# Properties predicted by machine learning (not calculations)

| Formula | Space group | Case | Functional | Result |
|---|---|---|---|---|
| MnNi2Rh | P4/mmm | - | ML-r2SCAN | bulk elastic modulus 190 GPa |
| MoSe2O4 | P42/mbc | (110) surface | ML-r2SCAN | ionization energy 5.4 eV |
| O8TiU3 | Cmmm | - | ML-r2SCAN+U | predicted band gap 0.6 eV |
| Ba2O6PaW | Fm-3m | - | ML-r2SCAN+U+rVV10 | bulk elastic modulus 158 GPa |